Estimates, from a fitted model

Table. ML-estimated linear thermal expansion coefficient [10⁻⁶/K].
Al1.036Ge0.0916Ni0.8244Pt0.046: 12
Sr7ErGa2B3O16: 10